{"compound": "SrAu2Al2", "space_group": "Pnma, orthorhombic", "method": "ML-r²SCAN", "imaginary part of the interband dielectric function at 1.5 eV": 21.9}
{"compound": "Zn2LaAlN", "space_group": "P4/mmm, tetragonal", "method": "ML-r²SCAN", "imaginary part of the interband dielectric function at 1.5 eV": 16.8}
{"compound": "SrScAl", "space_group": "P6_3/mmc, hexagonal", "method": "ML-r²SCAN", "imaginary part of the interband dielectric function at 1.5 eV": 23.3}
{"compound": "Sr5Zn9Ag2P4", "space_group": "P-3m1, trigonal", "method": "ML-r²SCAN", "imaginary part of the interband dielectric function at 1.5 eV": 14.7}